A fitted model's guesses for materials that may not exist.

formula	space group	case	theory	remark	result
amorphous Ge₄₁Te₉S₅₀	-	-	an ML model of a learned potential	-	density 3.5 g/cm³
intermetallic Sr₅Sn₃	I4/mcm	-	ML-r²SCAN	-	bulk modulus 29 GPa
Ba₂Gd₆O₁₁ (barium gadolinium oxide)	P2/c	-	ML-r²SCAN	-	electronic permittivity 4.1
β-(In₀.₁₂₅Ga₀.₈₇₅)₂O₃/β-Al₀.₇₅In₀.₅Ga₀.₇₅O₃ heterojunction, strained to β-Al₀.₂₅Ga₁.₇₅O₃ (2̄01)	-	-	an ML model of a dielectric-dependent hybrid with spin–orbit coupling	this method failed a lab check	electron barrier from the first layer into the second 0.2 eV
amorphous Si₀.₇₁B₀.₁₉Zr₀.₁O₁.₅₈₂N₀.₂₁₆	-	-	ML-r²SCAN+rVV10	a learned potential made the glass	density 2.5 g/cm³
Al0.1875Ga0.8125N/In0.25Al0.625Ga0.125N on GaN(0001)	-	-	ML-HSE06 with spin–orbit coupling	this method failed a lab check	electron barrier from the first layer into the second -0.2 eV
ClF₁₇Nb₄O₂	P2/c	-	ML-r²SCAN	-	electronic permittivity by r2SCAN 2.4
amorphous Si₀.₇₇Al₀.₂₃O₁.₅₆₅N₀.₂₁₃	-	-	ML-r²SCAN+rVV10	a learned potential made the glass	formation energy -2.7 eV/atom
In-Si-Ta-O glass (cation ratio In:Si:Ta = 88:7:5)	-	-	ML-r²SCAN+rVV10	a learned potential made the glass	density 6.7 g/cm³
amorphous Hf33Ba26Ti26Si15 oxide	-	-	ML-r²SCAN with HSE06's shift	a learned potential made the glass; this method failed a lab check	predicted Tauc gap 4.6 eV
CsHgF₃ (100) (Pm3̄m)/SrSi₆N₈ (100) (Imm2) heterojunction	-	-	ML-r²SCAN+rVV10 with HSE06 band edges	-	valence offset (film less substrate) -1.0 eV
amorphous (TiO₂)₀.₅₉(SnO₂)₀.₃₁(ZrO₂)₀.₁	-	-	ML-r²SCAN+rVV10	a learned potential made the glass	formation energy -2.9 eV/atom
amorphous (HfO₂)₀.₄₆₅(GeO₂)₀.₃₇₂(Y₂O₃)₀.₁₆₃	-	-	ML-r²SCAN+rVV10	a learned potential made the glass	density 6.7 g/cm³
Tl₂ThF₆ (thallium thorium fluoride)	C2/c	-	ML-HSE	-	predicted band gap 5.2 eV
SrB3	C2/m	(40-1) surface	ML-r²SCAN	-	work function 2.8 eV
β-(Al₀.₆₂₅Ga₀.₃₇₅)₂O₃/β-Al₀.₂₅In₀.₅Ga₁.₂₅O₃ heterojunction, strained to β-Al₀.₅In₀.₅GaO₃ (001)	-	-	an ML model of a dielectric-dependent hybrid with spin–orbit coupling	this method failed a lab check	hole barrier from the first layer into the second -0.3 eV